However they are worded, all statements below give machine-learned estimates of the named method's results, not calculations or measurements. Some random noise has been added.

What does surrogate r2SCAN+rVV10 give for the work of adhesion (energy per area to part the interface into relaxed surfaces, leaving the impurity where the energy is lower) of the Pb(001)/Si-terminated A15-structured Mo3Si(110) junction incorporating 4.5 F atoms per square nanometre (remark: this method has passed no lab check, and failed one on pairs that react)? 0.96 J/m2.
When the Co(0001)/N-terminated δ-MoN-structured MoN(11-20) interface after the addition of B at an areal density of 11.6 nm^-2 (remark: not checked against measurements) is treated with surrogate DFT-r2SCAN, the relaxed work of adhesion is 2.8 J/m2.
The surrogate DFT-r2SCAN result for the separation energy per unit area (after relaxation, impurity kept on the side that minimizes the energy) of the Al(111)/HfO2(101) (tetragonal zirconia type) boundary decorated with 2.2 atoms of O per square nanometre (remark: not checked against measurements) is about 0.7 J/m2.
With the surrogate r2SCAN+rVV10 functional, the relaxed separation work for a film of Pb(111) on B-terminated aluminium diboride-structured TaB2(0001) with C at a dose of 1.2e15 cm^-2 at the interface (remark: this method has passed no lab check, and failed one on pairs that react) works out to 0.5 J/m2.
Using surrogate r2SCAN+rVV10, we find that the relaxed film-substrate work of separation for the Hf(0001)/Fe2P-structured Pd2Si(11-21) interface after the addition of Cr at a coverage of 1 ML (remark: this method has passed no lab check, and failed one on pairs that react) is 3.9 J/m2.
Checked the surrogate DFT-r2SCAN film-substrate work of separation (including relaxation, with the impurity remaining on the surface where it is more stable) for ζ-Fe2N-structured Mo2C(101) covered first with S at a dose of 4.7e14 cm^-2 and then with Co(0001) (remark: not checked against measurements) and got 2.8 J/m2.
For the relaxed adhesion energy (work per area to split the interface, minimized over which surface keeps the impurity) for a layer of Rh(001) on a substrate of SiC(10-10) (4H type) with O at 7.5 atoms per nm² sandwiched between them (remark: not checked against measurements), the surrogate DFT-r2SCAN value is about 2.0 J/m2.
For the In(101)/ZrO2(001) (baddeleyite type) junction incorporating B at an areal density of 13.4 nm^-2 (remark: not checked against measurements), surrogate DFT-r2SCAN gives the work of adhesion (energy per area to part the interface into relaxed surfaces, leaving the impurity where the energy is lower) as about 1.02 J/m2.
The surrogate DFT-r2SCAN result for the relaxed separation work of the Ir(111)/wurtzite-structured ZnO(10-10) interface after the addition of Ti at 0.88 monolayer coverage (remark: not checked against measurements) is 3.0 J/m2.
Checked the surrogate r2SCAN+rVV10 work of separation (relaxed separated slabs minus the joined interface, per unit area, with the impurity on its preferred side) for Pb(111) deposited over an amount of Mg equivalent to 0.88 ML on TaN(10-10) (tungsten carbide type) (remark: this method has passed no lab check, and failed one on pairs that react) and got 1.6 J/m2.
The surrogate r2SCAN+rVV10 prediction for the relaxed film-substrate work of separation of fluorite-structured NiSi2(110) coated with TiN(001), with N at a coverage of 1/2 ML at the boundary (remark: this method has passed no lab check, and failed one on pairs that react) is 0.4 J/m2.
Q: What is the surrogate DFT-r2SCAN relaxed work of adhesion for a film of Ag(001) on ZrO2(101) (tetragonal zirconia type) with an amount of S equivalent to 3/4 ML at the interface (remark: not checked against measurements)? A: 0.0 J/m2.
Applied to the TiN(001)/Fe2P-structured Pd2Si(11-21) interface with F at 6.6 atoms per nm² (remark: this method has passed no lab check, and failed one on pairs that react), surrogate r2SCAN+rVV10 gives the relaxed work of separation (impurity left on the energetically preferred surface) as 0.9 J/m2.
